Estimates from a network trained on simulations for possibly hypothetical materials.

Pd5B2/c-BN(001) Schottky junction by ML-r²SCAN with HSE06 band edges (remark: this method failed a lab check) → Schottky barrier Φn 3.02 eV
ZnMo2O5 (Cc), (0 1 0) facet, from the bulk band edges by ML-r²SCAN+U → E_vac − E_VBM 5.81 eV
Ag2HgGeSe2S2 (C2), Ag vacancy diffusion, ion charge: 1, path: the easiest by ML-HSE06 on a learned potential's paths → diffusion energy barrier 0.42 eV
AlP0.4375Sb0.5625/Zn0.8125Mg0.1875Se on In0.4375Ga0.5625As(001) by ML-HSE06 + spin-orbit coupling (remark: this method failed a lab check) → conduction band step from the first layer to the second layer -0.21 eV
a-Sc-Pb-O (cation ratio Sc:Pb = 55:45) by ML-r²SCAN+rVV10 (remark: a learned potential made the glass) → formation energy E_f -2.68 eV/atom
Ba20OTe19 (P-1), (0 1 1) facet, from the bulk band edges by ML-r²SCAN+rVV10 → E_vac − E_VBM 4.31 eV
Cs2Al2Sb2O7 (P-3m1), (0001) surface, from the bulk band edges by ML-HSE → E_vac − E_VBM 5.01 eV
B-doped Ti at 450 K by ML-r²SCAN → GB segregation free energy -0.44 eV
hexagonal Ti(0001) on top of monoclinic ScNbO4(010) by ML-r²SCAN+rVV10 with HSE06 band edges (remark: this method failed a lab check) → Schottky barrier Φn 0.73 eV
monoclinic Ni3Sn4(001) grown on rhombohedral GeSb2Te4(0001), lattice match 2 by ML-r²SCAN+rVV10 (remark: this method failed a lab check) → work per unit area to separate the interface into two free surfaces 0.67 J/m^2
BaSnO3 (C2/m), (0 0 1) facet by ML-r²SCAN+rVV10 → E_vac − E_VBM 4.32 eV
ScNi2Sb2 (P4/nmm) by ML-r²SCAN → orientation-averaged linear expansion coefficient α(300 K) 15.1 ×10⁻⁶ K⁻¹